Neural-network predictions for known or invented materials:

Compound	Symmetry	Functional	−ε_1/ε_2 at 633 nm
Ca3In12Sb	P4/mmm	ML-DFT-r2SCAN	1.70
NiPd2Zn5	I4/mmm	ML-DFT-r2SCAN	0.61
Mg6NiAg2	P-62m	ML-DFT-r2SCAN	0.87
Ta2CrPt9	I4/m	ML-DFT-r2SCAN	0.00
Sc2NiCu	P4/mmm	ML-DFT-r2SCAN	0.18
LaCo4Ga6	P-6m2	ML-DFT-r2SCAN	0.17
Y3Mn4Sn	P4/mmm	ML-DFT-r2SCAN	0.11
CaW10Zn2	Fmmm	ML-DFT-r2SCAN	0.02
La8CuIr3Au4	R-3m	ML-DFT-r2SCAN	0.59
Gd2OsB6	Cm	ML-DFT-r2SCAN	0.01
Sr2CaAl	P4mm	ML-DFT-r2SCAN	1.13
Pd2PtGe	Pnma	ML-DFT-r2SCAN	0.18
CaHfRh2	P4/mmm	ML-DFT-r2SCAN	0.38
Fe3Co3Mg2	Pmmm	ML-DFT-r2SCAN	0.26
Ta16FeCo	P-62m	ML-DFT-r2SCAN	0.16
Ba2Sc3Al4Zn12Au5	R-3m	ML-DFT-r2SCAN	0.20